Estimated by a model fitted to DFT

When a defect pair of substitutional S and a Cr interstitial (S_Si–Cr_i) in silicon-I is calculated with surrogate DFT-HSE06, the binding energy (positive if they attract) (between neutral defects) is 1.4 eV.

We ran estimated DFT-HSE06 on a defect pair of a substitutional Fe impurity at the Al site and a substitutional S impurity at the O site (FeAl–SO) in alpha-alumina and found that its binding energy (positive if they attract) (Fe_Al(0) + S_O(+2) → Fe_Al–S_O(+2)) is 0.94 eV.

We ran ML-DFT-HSE06 on a defect pair of a substitutional Ge impurity at the Zr site and a substitutional La impurity at the Hf site (GeZr–LaHf) in ordered Hf0.5Zr0.5O2 (Pc, no. 7) (an ordered alloy) and found that its binding energy (positive if they attract) (Fermi level at mid-gap) is 0.42 eV.

When Y on Si's site next to interstitial Cu in alpha-quartz SiO2 (P3221) is calculated with ML-DFT-HSE06, the binding energy (positive if they attract) (Y_Si(0) + Cu_i(+2) → Y_Si–Cu_i(+2)) is 1.32 eV.

We ran surrogate DFT-HSE06 on a defect pair of a substitutional Zn impurity at the Ga site and a N interstitial (Zn_Ga–N_i) in cubic gallium arsenide and found that its binding energy (positive if they attract) (Zn_Ga(-1) + N_i(0) → Zn_Ga–N_i(-1)) is 0.19 eV.

We ran ML-DFT-HSE06 on Ba on B's site next to Mo on B's site in h-BN (P63/mmc) and found that its binding energy (positive if they attract) (Ba_B(-1) + Mo_B(+1) → Ba_B–Mo_B(0)) is 1.62 eV.

We ran estimated DFT-HSE06 on a defect pair of a substitutional Be impurity at the Zn site and a H interstitial (Be_Zn–H_i) in IGZO (P2/m, no. 10) (an ordered alloy) and found that its binding energy (positive if they attract) (Fermi level at mid-gap) is 0.36 eV.

We ran ML-estimated DFT-HSE06 on Mo on Ga's site next to N on O's site in β-Ga2O3 (C2/m) and found that its binding energy (positive if they attract) (between neutral defects) is 1.5 eV.

We ran ML-estimated DFT-HSE06 on a defect pair of a substitutional Bi impurity at the C site and a H interstitial (Bi_C–H_i) in 4H-silicon carbide (P6_3mc, no. 186) and found that its binding energy (positive if they attract) (between neutral defects) is 2.63 eV.

We ran ML-estimated DFT-HSE06 on a defect pair of a substitutional Lu impurity at the Zn site and a F interstitial (Lu_Zn–F_i) in zinc blende ZnSe (F-43m, no. 216) and found that its binding energy (positive if they attract) (between neutral defects) is 2.9 eV.

We ran ML-predicted DFT-HSE06 on S on O's site next to Ti on Zr's site in monoclinic ZrO2 (P21/c) and found that its binding energy (positive if they attract) (between neutral defects) is 0.64 eV.

When Cl on N's site next to Y on Ga's site in wurtzite GaN (P63mc) is calculated with ML-DFT-HSE06, the binding energy (positive if they attract) (between neutral defects) is 0.14 eV.

We ran ML-DFT-HSE06 on a defect pair of a substitutional Ga impurity at the Be site and a substitutional N impurity at the O site (GaBe–NO) in bromellite (beryllium oxide) and found that its binding energy (positive if they attract) (Ga_Be(+1) + N_O(-1) → Ga_Be–N_O(0)) is 1.67 eV.

When a defect pair of a substitutional Ge impurity at the Ti site and a substitutional In impurity at the Ti site (GeTi–InTi) in anatase titanium dioxide is calculated with estimated DFT-HSE06, the binding energy (positive if they attract) (between neutral defects) is 0.1 eV.

When a defect pair of a substitutional Lu impurity at the Hf site and a substitutional W impurity at the Hf site (LuHf–WHf) in hafnium oxide (Pca2_1, no. 29) is calculated with estimated DFT-HSE06, the binding energy (positive if they attract) (Lu_Hf(-1) + W_Hf(-4) → Lu_Hf–W_Hf(-5)) is -0.38 eV.

We ran ML-predicted DFT-HSE06 on a defect pair of Ge on the O site and a substitutional La impurity at the Ge site (GeO–LaGe) in quartz-type germanium dioxide and found that its binding energy (positive if they attract) (Ge_O(+2) + La_Ge(+1) → Ge_O–La_Ge(+3)) is 4.77 eV.

We ran ML-predicted DFT-HSE06 on a defect pair of a substitutional Be impurity at the Zn site and a substitutional Lu impurity at the Zn site (BeZn–LuZn) in wurtzite zinc oxide (P6_3mc, no. 186) and found that its binding energy (positive if they attract) (Be_Zn(0) + Lu_Zn(+1) → Be_Zn–Lu_Zn(+1)) is 0.17 eV.

When Mg on Zn's site next to interstitial Cu in zinc-blende ZnS (F-43m) is calculated with ML-DFT-HSE06, the binding energy (positive if they attract) (Mg_Zn(0) + Cu_i(+1) → Mg_Zn–Cu_i(+1)) is 0.16 eV.

We ran ML-DFT-HSE06 on a defect pair of a Be interstitial and a Fe interstitial (Be_i–Fe_i) in zinc blende indium phosphide (F-43m, no. 216) and found that its binding energy (positive if they attract) (Be_i(0) + Fe_i(0) → Be_i–Fe_i(0)) is 0.52 eV.

We ran surrogate DFT-HSE06 on a defect pair of a substitutional Ca impurity at the Si site and N on the O site (CaSi–NO) in sinoite (disilicon dinitride oxide) and found that its binding energy (positive if they attract) (Ca_Si(+1) + N_O(+1) → Ca_Si–N_O(+2)) is 2.92 eV.

When a defect pair of a substitutional C impurity at the O site and a substitutional F impurity at the O site (CO–FO) in A-lanthanum oxide is calculated with estimated DFT-HSE06, the binding energy (positive if they attract) (between neutral defects) is 2.15 eV.

When a defect pair of a substitutional C impurity at the O site and a substitutional Mg impurity at the Si site (CO–MgSi) in zircon-type hafnium silicate is calculated with estimated DFT-HSE06, the binding energy (positive if they attract) (C_O(+3) + Mg_Si(-2) → C_O–Mg_Si(+1)) is 3.74 eV.

We ran ML-predicted DFT-HSE06 on a defect pair of a substitutional B impurity at the In site and a substitutional Zn impurity at the In site (BIn–ZnIn) in cubic indium oxide and found that its binding energy (positive if they attract) (B_In(+1) + Zn_In(0) → B_In–Zn_In(+1)) is 0.64 eV.

We ran ML-predicted DFT-HSE06 on Ga on C's site next to Sc on C's site in C (Fd-3m) and found that its binding energy (positive if they attract) (between neutral defects) is 3.83 eV.

When interstitial H next to interstitial O in wurtzite AlN (P63mc) is calculated with estimated DFT-HSE06, the binding energy (positive if they attract) (H_i(+1) + O_i(-2) → H_i–O_i(-1)) is 2.41 eV.

We ran ML-estimated DFT-HSE06 on a defect pair of a substitutional Li impurity at the Sc site and a substitutional Zn impurity at the Sc site (LiSc–ZnSc) in cubic scandium oxide and found that its binding energy (positive if they attract) (Li_Sc(0) + Zn_Sc(-1) → Li_Sc–Zn_Sc(-1)) is 0.86 eV.

When B on Ga's site next to interstitial vanadium (V, which isn't a vacancy) in CuAu-I ordered InGaAs2 (P-4m2) (an ordered alloy) is calculated with ML-predicted DFT-HSE06, the binding energy (positive if they attract) (between neutral defects) is 0.28 eV.